Surrogate-model predictions

[ML-estimated DFT (r2SCAN)] SiC (space group F-43m), vanadium migration by the interstitial mechanism, 3C, charge +1: migration barrier = 2.39 eV
[ML-predicted HSE06] zinc-blende AlAs (space group F-43m), 1NN complex of Ge at a site normally held by Al with Mg occupying one Al site: binding energy (positive if they attract) (Ge_Al(+1) + Mg_Al(-1) → Ge_Al–Mg_Al(0)) = 0.37 eV